Formula	Symmetry	Functional	v_m [km/s]
tetragonal Zr₆AuMn	I4/mmm	ML-r2SCAN	2.45